Q: What does ML-r2SCAN+rVV10 give for Ba6NP2Pd [P2_1/c]?
A: The modulus of elasticity in shear is 13.4 GPa.

Task: estimate the ML-r2SCAN+rVV10 result for P63/mmc Zr2InN(0001) on Fm-3m NaH(100) (remark: this method failed a lab check).
Answer: work per unit area to separate the interface into two free surfaces 1.04 J/m²